Estimates, from a fitted model

The material of interest, IrCrAgSe4, has an ML-estimated band gap E_g of 0.02 eV.
AlCs9Sb3P displays an ML-estimated band gap of 1.45 eV.
Assume the ML-estimated fundamental gap of Eu1.9Sm0.1BV3O12 is 2.6 eV.
The ML-estimated bandgap characteristic of Co2GaP3O12 is 3.05 eV.
Cu1.92O0.9N0.1728P0.0072 shows an ML-estimated band gap of around 2.44 electronvolts.
The ML-estimated band gap exhibited by MnH6N2Cl2 is 2.6 eV.
Datasheet — Mo0.75W0.25O2
ML-estimated band-gap energy ........ 0.91 eV
Ba3GeSb2Se8 sample notes — ML-estimated fundamental gap should be 1.18 eV.
Key facts about YLiSeO
• ML-estimated band-gap energy: 3.96 eV